Surrogate-model predictions

1. Pd4Se(110)/AlP(110) interface: surrogate r2SCAN+rVV10 (remark: this method failed a lab check: work of separation) work of separation per unit area 2.6 J m-2
2. ErAs(100)/MoN(10-10) interface: surrogate r2SCAN+rVV10 work of separation per unit area 2.1 J m-2
3. cubic NbN(100)/InGaP2(001) [zincblende (100)] interface: surrogate r2SCAN+rVV10 (remark: this method failed a lab check: work of separation) work of separation per unit area 1 J m-2
4. CuS2(110)/CuGaSe2(110) interface: surrogate r2SCAN+rVV10 (remark: this method failed a lab check: work of separation) work of separation per unit area 0.7 J m-2
5. YB2(11-20)/BaSrTi2O6(110) [perovskite (100)] interface: surrogate r2SCAN+rVV10 (remark: this method failed a lab check: work of separation) work of separation per unit area 1.8 J m-2
6. PtSi(100)/cubic CdSe(110) interface: surrogate r2SCAN+rVV10 (remark: this method failed a lab check: work of separation) work of separation per unit area 1.5 J m-2
7. CaTiO3(001)/Cu3NbSe4(110) interface: surrogate r2SCAN+rVV10 work of separation per unit area 0.9 J m-2
8. α-W(100)/Be(10-11) interface: surrogate r2SCAN+rVV10 work of separation per unit area 4.5 J m-2
9. P6/mmm LaCu2(10-11) on Pbam Y4C5(010): surrogate r2SCAN+rVV10 work of separation per unit area 2.2 J m-2
10. Pn-3m SiC2N4(110) on P4/nmm BaHBr(001): surrogate r2SCAN+rVV10 work of separation per unit area 0.3 J m-2
11. GaSe(0001) (P63/mmc)/hexagonal Si3N4(0001) interface: surrogate r2SCAN+rVV10 work of separation per unit area 0.4 J m-2
12. TmMg(100)/SiGe(110) interface: surrogate r2SCAN+rVV10 (remark: this method failed a lab check: work of separation) work of separation per unit area 3.1 J m-2
13. P63/mmc Ti2InN(10-10) on P21/m Pt6Si5(001): surrogate r2SCAN+rVV10 work of separation per unit area 2.3 J m-2
14. Nb5Se4(110)/B(11-20) interface: surrogate r2SCAN+rVV10 (remark: this method failed a lab check: work of separation) work of separation per unit area 1.6 J m-2
15. LiTaO3(11−20)/Sr(111) interface: surrogate r2SCAN+rVV10 (remark: this method failed a lab check: a work of adhesion's change between two substrates) interface separation energy 1.4 J m-2
16. TbMg(110)/PtSi(101) interface: surrogate r2SCAN+rVV10 work of separation per unit area 3.3 J m-2